## film of Ag(110) on InGaSb₂(100) [zincblende (110)]
ML-r2SCAN+rVV10 with HSE06 band edges results
remark: this method failed a lab check
n-type Schottky barrier: 0.08 eV

## non-crystalline Si₀.₉₈Sr₀.₀₂O₁.₉₈
ML-r2SCAN+rVV10 results
remark: a learned potential made the glass
modulus of elasticity: 68 GPa

## strontium gallium tantalate (Sr₂GaTaO₆) [C2/m, no. 12]
ML-r²SCAN results
shear elastic modulus: 87 GPa

## AlF₃(101̄4) on SrTiO₃(100)
ML-r2SCAN+rVV10 results
remark: this method failed a lab check
interface separation energy: 1.24 J m⁻²

## BaEu₆Zn₂₇Sn₅ [Cmcm, no. 63]
ML-r2SCAN, from the Fermi surface results
average plasma frequency: 2.26 eV

## rhodium metal (Rh), isolated Ta solute atom
ML-r²SCAN results
impurity solution energy relative to its pure element: -2.29 eV

## YPd₂Si (101̄2) surface [P6₃/mmc, no. 194]
ML-r²SCAN results
work function Φ: 3.81 eV

## NiMnAl₂₄ [C2/m, no. 12]
ML-r²SCAN results
predicted E_gap: 0.00 eV